These calculated values have been blurred a little, so none is exact

| formula | symmetry | case | method | transition level above valence band (-1/-2) [eV] |
|---|---|---|---|---|
| hafnium dioxide | Pca21, #29 | tantalum on the hafnium site adjacent to aluminum on the hafnium site | approximate DFT-HSE06 | 5.56 |